Surrogate-model predictions

surrogate r2SCAN+rVV10 gives orthorhombic Sr2SnS4(010)/half-Heusler VFeSb(110) a work of separation (WoS) of 1.58 J/m^2.
surrogate r2SCAN+rVV10 predicts that R3m InSe(0001) on F-43m InP(110) has a work of separation (WoS) of 0.2 J/m^2.